tetragonal adamantane (C10H16) by ML-r²SCAN+rVV10 shifted to the HSE06 gap => E_onset (direct absorption, α = 10/μm) 7.58 eV